Machine-learning estimates, not calculations

According to ML-HSE06, Al substituting for Hf next to Re substituting for Hf (AlHf–ReHf) in orthorhombic hafnia [Pca21, No. 29] (remark: shallow levels aren't counted) has a (+1/0) level relative to the valence band maximum of 2.95 eV.
At the estimated r2SCAN level, interstitial Be diffusion in diamond-cubic carbon [Fd-3m, No. 227] (neutral) shows a migration barrier of 1.06 eV.
According to estimated HSE06, Fe substituting for B next to a Mn interstitial (Fe_B–Mn_i) in c-boron nitride has a pair binding energy (Fe_B⁻¹ + Mn_i⁻¹ ⇌ (Fe_B-Mn_i)⁻², positive means attraction) of 1.36 eV.
At the surrogate HSE06 level, a Zr vacancy next to a F interstitial (V_Zr–F_i) in baddeleyite (zirconium dioxide) (remark: shallow levels aren't counted) shows a (−1/−3) level relative to the valence band maximum of 2.12 eV.